Estimates for ideal, clean interfaces

| compound | theory | remark | work of separation per unit area [J/m2] |
|---|---|---|---|
| Nb(110) on an YP(100) substrate | ML-r2SCAN+rVV10 | - | 2.44 |
| Cu3Al(001) on a Cu2CdSiSe4(010) substrate | ML-r2SCAN+rVV10 | this method failed a lab check: work of separation | 0.98 |
| LiTl(111) on a Pd(100) substrate | ML-r2SCAN+rVV10 | - | 2.96 |
| NbIr(110) on a CoSi(100) substrate | ML-r2SCAN+rVV10 | - | 4.4 |
| Pnnm FeSe2(101) on C2/m Al2O3(100) | ML-r2SCAN+rVV10 | - | 0.36 |
| Ni2Ge(100) on a CaF2(110) substrate | ML-r2SCAN+rVV10 | this method failed a lab check: work of separation | 0.72 |
| NbP(001) on a SrWO4(001) substrate | ML-r2SCAN+rVV10 | this method failed a lab check: work of separation | 1.59 |
| TaRu(101) on a NiGe(001) substrate | ML-r2SCAN+rVV10 | - | 3.35 |
| Mo2N(001) on a Sc3InN(100) substrate | ML-r2SCAN+rVV10 | - | 4.71 |
| NbAu2(10-10) on a bcc W(100) substrate | ML-r2SCAN+rVV10 | - | 5.17 |
| tetragonal GeO2(100) on an InBr(010) substrate | ML-r2SCAN+rVV10 | - | 0.35 |
| Ru(0001) on a Zn(0001) substrate | ML-r2SCAN+rVV10 | - | 3.67 |